We used a machine-learned model to estimate what the named method would give for every value below; these are not calculations or measurements. Some random noise has been added.

Method: estimated r²SCAN+rVV10; property: impurity-modified work of separation; structure: an interface holding S at a coverage of 1/4 ML between Nb(110) and NaCl(110) (remark: this method failed a lab check: a work of adhesion's change between two substrates); value: 0.7 J/m2.
Using estimated r²SCAN+rVV10, we find that the relaxed interfacial work of separation for the Cu(111)/β-gallia-type Ga2O3(100) junction incorporating 5.7e14 atoms/cm² of B (remark: this method failed a lab check: a work of adhesion's change between two substrates) is 1.1 J/m2.
For an interface holding a sheet density of 1.2e15 S atoms per cm² between Ni(111) and AlF3(11-20) (remark: not checked against measurements), we find the estimated r2SCAN work of separation (relaxed, with the impurity staying on whichever surface gives the lower energy) to be about 0.20 J/m2.
The predicted relaxed work of adhesion for the interface between Nb(110) and Nb2O5(111) containing 13.9 atoms/nm² of O (remark: not checked against measurements), using estimated r2SCAN, is about 1.11 J/m2.
Based on estimated r2SCAN, the work of separation after relaxation for the Ag(111)/W-terminated WC(0001) interface after the addition of 1.4e15 atoms/cm² of Cl (remark: not checked against measurements) is estimated at 1.26 J/m2.
For the relaxed separation energy per unit area of an overlayer of Al(111) on B-terminated TaB2(0001) with Mg at an areal density of 8.7 nm^-2 at the buried interface (remark: not checked against measurements), estimated r2SCAN yields 1.44 J/m2.
Applied to the Sb(0001)/Ta2C(01-11) interface with 11.5 atoms/nm² of Zr (remark: not checked against measurements), estimated r2SCAN gives the relaxed separation work as about 2.56 J/m2.
For an interface holding 5.7 N atoms per square nanometre between Pt(001) and LiTaO3(10-10) (remark: this method failed a lab check: a work of adhesion's change between two substrates), the relaxed film-substrate work of separation expected from estimated r²SCAN+rVV10 is 0.4 J/m2.
In the estimated r2SCAN description of Au(111) bonded to Nb2O5(111) with B at a dose of 7.9e14 cm^-2 in between (remark: not checked against measurements), the relaxed work of separation is 1.1 J/m2.
For the Bi(0001)/Ti2N(111) stack with a sheet density of 2.3e14 O atoms per cm² between the layers (remark: this method has passed no lab check, and failed one on pairs that react), estimated r²SCAN+rVV10 gives the impurity-modified work of separation as 1.0 J/m2.
For CuAu(101) on TaC(001) with O at a coverage of 1/3 ML where the two meet (remark: not checked against measurements), the estimated r2SCAN relaxed interfacial work of separation is about 0.59 J/m2.
Question: For an interface holding Cl at a coverage of 2/3 ML between Sr(111) and Ta2C(01-11) (remark: this method has passed no lab check, and failed one on pairs that react), what is the relaxed separation work (lower of the values for leaving the impurity on the film or on the substrate) in estimated r²SCAN+rVV10? Answer: 1.5 J/m2.
For reference, the estimated r²SCAN+rVV10 relaxed work of separation (impurity left on the energetically preferred surface) for Ta2Si(112) covered first with 1.3e15 B atoms per square centimetre and then with CuAu(101) (remark: this method has passed no lab check, and failed one on pairs that react) is 2.3 J/m2.
